Surrogate-model predictions

According to surrogate r2SCAN+rVV10, P63/mmc C(0001) on P4/mbm KAlF4(001) (remark: this method failed a lab check: work of separation) has a work of separation of 0.16 J/m².
According to surrogate r2SCAN+rVV10, a film of diyttrium carbide (0001) on cobalt distannide (100) has a work of separation of 2.35 J/m².
According to surrogate r2SCAN+rVV10, a film of titanium (101̄1) on magnesium hydride (101) (remark: this method failed a lab check: work of separation) has a work of separation of 2.3 J/m².
According to surrogate r2SCAN+rVV10, Ibam Ba2ZnAs2(010) on C2/m Ga2O3(100) has a work of separation of 0.7 J/m².
At the surrogate r2SCAN+rVV10 level, a film of LuRh₂ (100) on Pd₇Se₄ (100) shows a work of separation of 3.81 J/m².
At the surrogate r2SCAN+rVV10 level, a film of protactinium (101) on iridium (110) shows a work of separation of 6.73 J/m².
According to surrogate r2SCAN+rVV10, a film of YGa₂ (0001) on Fe₃Al₂Si₄ (001) has a work of separation of 2.92 J/m².
At the surrogate r2SCAN+rVV10 level, sodium (110) on Ti-terminated titanium aluminum carbide 312 (0001) (remark: this method has passed no lab check, and failed one on pairs that react) shows a work of separation of 1.31 J/m².
At the surrogate r2SCAN+rVV10 level, P42/mnm TaO2(110) on I4/mcm Pt3Ge(101) shows a work of separation of 1.66 J/m².
At the surrogate r2SCAN+rVV10 level, a film of 1T'-MoTe₂ (001) on tin dioxide (110) (remark: this method failed a lab check: work of separation) shows a work of separation of 0.43 J/m².
At the surrogate r2SCAN+rVV10 level, a film of niobium tetratelluride (100) on silver aluminum telluride (101) (remark: this method failed a lab check: work of separation) shows a work of separation of 0.32 J/m².
According to surrogate r2SCAN+rVV10, Imm2 Cu2GeTe3(010) on R-3m Sb2Te2Se(0001) (remark: this method failed a lab check: work of separation) has a work of separation of 0.24 J/m².
According to surrogate r2SCAN+rVV10, a film of δ-NbN (100) on calcium (110) has a work of separation of 1.32 J/m².
At the surrogate r2SCAN+rVV10 level, Cmce Ga(001) on Fm-3m Ni(100) shows a work of separation of 3.75 J/m².
At the surrogate r2SCAN+rVV10 level, a film of TaRu (111) on TiGa₃ (001) shows a work of separation of 4.01 J/m².
At the surrogate r2SCAN+rVV10 level, a film of dititanium carbide (111) on zinc telluride (110) (remark: this method failed a lab check: work of separation) shows a work of separation of 2.4 J/m².